AgMgPtZr (space group No. 216) by ML-r2SCAN meta-GGA -> solar absorptance α<sub>s</sub> (opaque) 43.3 %
IrPdZnZr (space group No. 216) by ML-r2SCAN meta-GGA -> solar absorptance α<sub>s</sub> (opaque) 42.2 %
LiLa3Ta2Ga (space group P3) by ML-r2SCAN meta-GGA -> solar absorptance α<sub>s</sub> (opaque) 37.6 %
Ir<sub>2</sub>RuZn (space group No. 123) by ML-r2SCAN meta-GGA -> solar absorptance α<sub>s</sub> (opaque) 26.3 %
CdPd<sub>2</sub>Y<sub>2</sub> (space group No. 127) by ML-r2SCAN meta-GGA -> solar absorptance α<sub>s</sub> (opaque) 38.6 %
Ag<sub>3</sub>Mg<sub>3</sub>NiSc<sub>2</sub>Zn (space group No. 225) by ML-r2SCAN meta-GGA -> solar absorptance α<sub>s</sub> (opaque) 33.1 %
NbPtTa<sub>2</sub> (space group No. 131) by ML-r2SCAN meta-GGA -> solar absorptance α<sub>s</sub> (opaque) 35.1 %
Au<sub>2</sub>VZn<sub>8</sub> (space group No. 12) by ML-r2SCAN meta-GGA -> solar absorptance α<sub>s</sub> (opaque) 33.7 %